Crystal & Symmetry & Method & Result \\
\hline
RbAgFeSe$_{2}$ & P2$_{1}$/m, No. 11 & ML-hybrid DFT (HSE06) & estimated smallest direct gap 2.11 eV \\
K$_{2}$SnCl$_{6}$ (100)/monoclinic Al$_{2}$O$_{3}$ (100) junction & - & ML-r2SCAN+rVV10 & closest atomic contact across the interface 2.81 Å \\
AlCr3TiSe8 & R3m & ML-r2SCAN and PBEsol+U & highest figure of merit for piezoelectric energy harvesting 0.25 GPa \\
BaAl$_{2}$Cl$_{8}$ & P2/c, No. 13 & ML-r2SCAN+rVV10 & highest phonon frequency ω$_{max}$ 547 cm-1 \\